Estimated by a model fitted to DFT

formula  symmetry  case  functional  result
fluorite CaF2  -  Mo at a Ca site paired with Sn substituting for Ca  surrogate HSE06  binding energy (positive if they attract) (Mo_Ca(0) + Sn_Ca(0) → Mo_Ca–Sn_Ca(0)) 0.74 eV
wurtzite ZnO  P63mc  Fe substituting for Zn directly beside Ag occupying one Zn site  surrogate HSE06  binding energy (positive if they attract) (between neutral defects) 1.31 eV
wurtzite AlN  P63mc  Fe on Al's site next to Sn on Al's site  ML-HSE06  binding energy (attraction positive) for Fe_Al(-1) + Sn_Al(+1) → Fe_Al–Sn_Al(0) 0.65 eV
silicon  -  substitutional Sb on the Si site and Zn occupying one Si site on neighbouring sites  ML-estimated HSE06  binding energy in the neutral charge state 1.69 eV
monoclinic HfO2  -  Be on Hf's site next to Sn on Hf's site  estimated HSE06  fixed-charge binding energy (q = -4) -0.16 eV
rutile SnO2  P42/mnm  Cd on Sn's site next to a vacancy of Sn  surrogate HSE06  binding energy for Cd_Sn(+1) + v_Sn(0) → Cd_Sn–v_Sn(+1) 2.14 eV
low quartz (SiO2)  -  vacancy of Si next to interstitial K  ML-predicted HSE06  complex binding energy with E_F at mid-gap 3.82 eV
bulk 2H-MoS2  -  complex of Al on the Mo site and Sn replacing a Mo atom  surrogate HSE06  pair binding energy at total charge -3 -0.31 eV
rutile TiO2  -  substitutional Hf on the Ti site with the B_Ti substitutional defect as its nearest neighbour  ML-predicted HSE06  binding energy for B_Ti(+1) + Hf_Ti(0) → B_Ti–Hf_Ti(+1) 0.17 eV
HfZrO4  Pc  Cd_Hf-V_O complex, an ordered alloy  ML-predicted HSE06  binding energy of the complex formed via Cd_Hf(-2) + v_O(+2) → Cd_Hf–v_O(0) 1.63 eV
corundum (Al2O3)  -  one Zr atom in place of a host Al atom in the first coordination shell of an interstitial Mn atom  ML-predicted HSE06  complex binding energy for total charge +3 -0.67 eV
rutile GeO2  -  Mn-on-Ge substitution immediately neighbouring S occupying one O site  ML-predicted HSE06  reaction energy gain for Mn_Ge(+1) + S_O(0) → Mn_Ge–S_O(+1) 0.52 eV
zircon (ZrSiO4)  -  1NN complex of F at an interstitial site with Sr at a site normally held by Zr  ML-predicted HSE06  binding energy (positive if they attract) (Sr_Zr(0) + F_i(0) → Sr_Zr–F_i(0)) 1.57 eV
zinc-blende InP  -  substitutional Si on the P site as a nearest neighbour of the Sr-on-In substitution  ML-estimated HSE06  complex binding energy for total charge -2 -0.53 eV
diamond (C)  -  single Fe interstitial adjacent to Si at a site normally held by C  ML-predicted HSE06  complex binding energy, Si_C(0) + Fe_i(0) → Si_C–Fe_i(0) 0.38 eV
monoclinic ZrO2  P21/c  vacancy on the Zr site beside an As atom occupying an O site  ML-predicted HSE06  pair binding energy (As_O(+1) + v_Zr(-4) → As_O–v_Zr(-3)) 3.02 eV